Rough figures, taken from calculations and perturbed at random

We ran approximate r2SCAN on interstitial As diffusion in TiO2 in I41/amd (anatase, charge +5) and found that its kinetic barrier to long-range diffusion (in all three dimensions) is 2.05 eV.
We ran approximate r2SCAN on H on interstitial sites in rock-salt ZrN and found that its migration barrier (in all three dimensions) is 0.9 eV.